These calculated values have been blurred a little, so none is exact

We ran approximate HSE06 on B on Al's site next to S on N's site in wurtzite AlN in P63mc and found that its (1-/1+) defect level below the bottom of the conduction band is 0.37 eV.
We ran approximate HSE06 on the O_C-Hᵢ associate in 4H-silicon carbide in P6₃mc and found that its binding energy of the complex for O_C[0] + Hᵢ[1-] → (O_C–Hᵢ)[1-] (positive means attraction) is 0.5 eV.
We ran approximate HSE06 on Mg on Hf's site next to Ti on Hf's site in HfZrO4 in Pc (an ordered alloy) (remark: the host may rearrange around Mg_Hf–Ti_Hf(+1)) and found that its (0/1+) defect level above the top of the valence band is 0.54 eV.